At the ML-r2SCAN+rVV10 level, KNi6Ca4 in P-3m1 shows a bulk modulus of 31.6 GPa.
According to ML-r2SCAN+rVV10, P63/mmc NiAs(10-10) on P-3m1 PtTe2(0001) (remark: this method failed a lab check) has a work of separation of 0.56 J/m².
According to ML-r2SCAN with HSE06 band edges, N vacancy in ScAl7N8 in Cm (remark: further charges may be stable) has a transition level above valence band (+1/0) of 3.85 eV.
According to ML-DFT-r2SCAN, SrBaTiSnS6 in P2_1/m has an estimated band gap of 0.58 eV.
According to ML-HSE06 + SOC, the junction between Si0.0625Ge0.9375 and Si0.3125Ge0.6875 grown on Si0.25Ge0.75(110) (remark: this method failed a lab check) has an electron barrier from the first layer into the second of -0.03 eV.
At the ML-r2SCAN+rVV10 with HSE06 band edges level, orthorhombic RbO (011) with a monoclinic HfS3 (001) overlayer, coincidence cell 2 shows a valence offset (film less substrate) of -0.90 eV.
At the ML-DFT-r2SCAN level, BiTaW2O10 in Amm2 shows a mean lattice thermal conductivity with one isotope of each element at 300 K by the Boltzmann equation in r2SCAN of 3.3 W/(m K).
At the ML-r2SCAN+rVV10 level, (CH4)2H2P2O6 in Pccn shows a hole mass of 6.0 m_e.